- Cu2 Ni3 Pd4 Pt5 V3 [C222$_1$]: ML-DFT-r2SCAN modulus of rigidity (G) 89 GPa
- Al12 Ba1 Pd6 [R-3m]: ML-DFT-r2SCAN modulus of rigidity (G) 61 GPa
- Hg1 Pd1 S6 Se1 [P-31c]: ML-r2SCAN+rVV10 modulus of rigidity (G) 18.6 GPa
- Al1 Ir3 Sc1 Y1 [R3m]: ML-DFT-r2SCAN modulus of rigidity (G) 72 GPa